Machine-learning estimates, not calculations

Ta (110)–NiGe (210) interface by surrogate r²SCAN+rVV10 (remark: this method has passed no lab check, and failed one on pairs that react) -> reversible work per unit area to separate the interface into two free surfaces 3.6 J/m²
Ce(111) on BaO(110) (rock salt structure) by surrogate r²SCAN+rVV10 (remark: this method failed a lab check: a work of adhesion's change between two substrates) -> reversible work per unit area to separate the interface into two free surfaces 1.7 J/m²
NbP (001) deposited on Pd₄S (100) by surrogate r²SCAN+rVV10 -> work per unit area to separate the interface into two free surfaces 4.3 J/m²
PtF₄ (100) deposited on CaCO₃ (101̄4) by surrogate r²SCAN+rVV10 -> work per unit area to separate the interface into two free surfaces 1.1 J/m²
P63/mmc La(0001) on R-3 ZnGeO3(0001) by surrogate r²SCAN+rVV10 (remark: this method failed a lab check: work of separation) -> work per unit area to separate the interface into two free surfaces 2.1 J/m²
AlTaO₄ (010) deposited on Ca₄Sb₂O (001) by surrogate r²SCAN+rVV10 -> work per unit area to separate the interface into two free surfaces 1.5 J/m²
Hf₂S (101̄2) deposited on RbDyO₂ (101̄1) by surrogate r²SCAN+rVV10 (remark: this method failed a lab check: work of separation) -> work per unit area to separate the interface into two free surfaces 1.7 J/m²
Y₂BiO₂ (101) deposited on TaB (010) by surrogate r²SCAN+rVV10 -> work per unit area to separate the interface into two free surfaces 2.3 J/m²